Estimated by a model fitted to DFT

Si2N2O (space group Cmc21), Co migration by the interstitial mechanism, orthorhombic, charge +3
functional: surrogate r²SCAN
migration barrier: 0.69 eV

Si (space group Fd-3m), H migration by the vacancy mechanism, diamond-cubic, on Si's site, paired with a vacancy of Si, charge -2
functional: estimated r²SCAN
migration barrier: 1.94 eV

diamond-cubic carbon (space group Fd-3m, No. 227), oxygen diffusing interstitially, doubly negative
functional: ML-estimated HSE06
migration barrier: 2.49 eV

CdTe (space group F-43m), Nb migration by the vacancy mechanism, zinc-blende, on Cd's site, paired with a vacancy of Cd, charge -2
functional: surrogate r²SCAN
migration barrier: 1.41 eV

zinc-blende gallium phosphide (space group F-43m, No. 216), diffusion of phosphorus-site nitrogen via phosphorus vacancies, singly negative
functional: ML-r²SCAN
migration barrier: 2.67 eV

ordered zinc-blende SiGe (space group F-43m, No. 216), phosphorus diffusing interstitially, net charge 0
functional: ML-predicted r²SCAN
migration barrier: 0.66 eV

GeO2 (space group P3121), P migration by the interstitial mechanism, α-quartz, charge +1
functional: ML-predicted r²SCAN
migration barrier: 1.33 eV

GaN (space group P63mc), Co migration by the interstitial mechanism, wurtzite, charge +3
functional: estimated HSE06
migration barrier: 2.29 eV

YOF (space group R-3m), Sb migration by the interstitial mechanism, rhombohedral, charge +1
functional: ML-predicted r²SCAN
migration barrier: 1.52 eV

zinc-blende gallium antimonide (space group F-43m, No. 216), phosphorus diffusing interstitially, singly positive
functional: ML-predicted r²SCAN
migration barrier: 0.54 eV

rock-salt titanium nitride (space group Fm-3m, No. 225), diffusion of titanium-site oxygen via titanium vacancies
functional: surrogate r²SCAN
migration barrier: 3.35 eV

zircon-type hafnium silicate (space group I41/amd, No. 141), vanadium diffusing interstitially, triply positive
functional: ML-predicted r²SCAN
migration barrier: 0.81 eV

zinc-blende ZnSe (space group F-43m, No. 216), diffusion of selenium-site sulfur via selenium vacancies, singly positive
functional: ML-HSE06
migration barrier: 1.94 eV

In2O3 (space group Ia-3), P migration by the interstitial mechanism, bixbyite, charge +3
functional: ML-predicted HSE06
migration barrier: 1.66 eV

zinc-blende ZnTe (space group F-43m, No. 216), diffusion of zinc-site tungsten via zinc vacancies, triply negative
functional: ML-predicted HSE06
migration barrier: 1.65 eV

SiC (space group F-43m), Ni migration by the vacancy mechanism, 3C, on C's site, paired with a vacancy of C, charge -2
functional: ML-r²SCAN
migration barrier: 4.44 eV

zinc-blende aluminum arsenide (space group F-43m, No. 216), silicon diffusing interstitially, singly positive
functional: ML-predicted HSE06
migration barrier: 1.05 eV

Ga2O3 (space group C2/m), Au migration by the interstitial mechanism, β-phase, charge +3
functional: surrogate r²SCAN
migration barrier: 1.05 eV

polar orthorhombic hafnium oxide (space group Pca21, No. 29), silver diffusing interstitially, doubly positive
functional: estimated r²SCAN
migration barrier: 1.67 eV

β-silicon nitride (space group P63/m, No. 176), magnesium diffusing interstitially, net charge 0
functional: ML-predicted HSE06
migration barrier: 0.34 eV

fcc iridium (space group Fm-3m, No. 225), fluorine diffusing interstitially
functional: ML-predicted r²SCAN
migration barrier: 1.13 eV

rutile tin dioxide (space group P42/mnm, No. 136), diffusion of oxygen-site iodine via oxygen vacancies, singly positive
functional: ML-estimated r²SCAN
migration barrier: 3.03 eV

tetragonal strontium titanate (space group I4/mcm, No. 140), copper diffusing interstitially, triply positive
functional: ML-r²SCAN
migration barrier: 1.75 eV

fluorite-type cobalt disilicide (space group Fm-3m, No. 225), diffusion of silicon-site strontium via silicon vacancies
functional: ML-r²SCAN
migration barrier: 2.31 eV

ZnS (space group F-43m), Br migration by the interstitial mechanism, zinc-blende, charge +1
functional: ML-r²SCAN
migration barrier: 0.7 eV

fluorite-type calcium fluoride (space group Fm-3m, No. 225), arsenic diffusing interstitially, triply positive
functional: ML-predicted r²SCAN
migration barrier: 2.11 eV

rock-salt tantalum carbide (space group Fm-3m, No. 225), diffusion of carbon-site silver via carbon vacancies
functional: surrogate r²SCAN
migration barrier: 5.87 eV

zinc-blende boron arsenide (space group F-43m, No. 216), gold diffusing interstitially, singly positive
functional: ML-estimated HSE06
migration barrier: 1.18 eV

wurtzite zinc oxide (space group P63mc, No. 186), argon diffusing interstitially, net charge 0
functional: ML-predicted r²SCAN
migration barrier: 0.78 eV

zinc-blende gallium arsenide (space group F-43m, No. 216), silicon diffusing interstitially, doubly negative
functional: ML-predicted r²SCAN
migration barrier: 0.86 eV

bcc niobium (space group Im-3m, No. 229), diffusion of niobium-site vanadium via niobium vacancies
functional: ML-estimated r²SCAN
migration barrier: 1.07 eV

wurtzite beryllium oxide (space group P63mc, No. 186), bismuth diffusing interstitially, net charge +5
functional: ML-predicted r²SCAN
migration barrier: 3.9 eV